Formula & Method & Remark & Result \\
\hline
KI(100)/Si(110) heterojunction, fit 3 & ML-r2SCAN+rVV10 with HSE06 band edges & - & valence offset (film less substrate) -1.92 eV \\
amorphous Zn0.9Al0.1S1.05 on GaN & ML-r2SCAN with hybrid band edges & a learned potential made the glass; this method failed a lab check & electron barrier 1.18 eV \\
amorphous Ti$_{0.9}$B$_{0.1}$O$_{1.95}$–Ge$_{7}$Sn interface & ML-r2SCAN with hybrid band edges & a learned potential made the glass; this method failed a lab check & electron barrier 1.50 eV \\
Fd-3m La2Hf2O7(110) on F-43m AgI(110), fit 3 & ML-r2SCAN+rVV10 & this method failed a lab check & work of separation 0.39 J/m² \\